Source of all values: a machine-learned model estimating the named method's output, not calculations or measurements. Some random noise has been added.

[surrogate r2SCAN] The segregation energy for interstitial N sitting between the Nb3Rh (relaxed from COD 1538197) film and the Si(001) surface (remark: an idealized interface) is about -1.9 eV.
The short answer is that the surrogate r2SCAN dopant segregation energy for In on the Ge sublattice at an interface site in the YSb/Ge(001) stack (remark: an idealized interface) is -1.2 eV.
Here the relaxed film-substrate work of separation for CuPd(110) on VN(001) (rock salt structure) with 6.6e14 Al atoms per square centimetre where the two meet (remark: not checked against measurements) is given by surrogate r2SCAN as about 1.55 J/m².
Surrogate r2SCAN | an extra Au atom between lattice sites in the interfacial region of Re/Si(001) (remark: an idealized interface) | segregation energy (dopant energy at the best interface site minus that inside the semiconductor) | -3.7 eV
Note that the surrogate HSE06 interstitial detachment energy (cost of moving the added interstitial far from the cluster, all species neutral) for germanium containing Ni at an interstitial site attached to a vacancy decorated with two As on adjacent substitutional sites is 3.0 eV.
Note that the surrogate HSE06 defect-pair binding energy for the nearest-neighbour pair of Se on the O sublattice and the Si_O substitutional defect in fluorite CeO2 (remark: all defects neutral) is 0.0 eV.
The surrogate r2SCAN functional places the relaxed work of separation for Al(111) bonded to fluorite-type SrF2(110) with 1/3 ML of O in between (remark: not checked against measurements) at 0.71 J/m2.
Using surrogate HSE06, we find that the attachment energy (one extra neutral interstitial joining a neutral cluster, positive if bound) for Cl at an interstitial site held at a vacancy decorated with three N on adjacent substitutional sites in Ge is 4.16 eV.
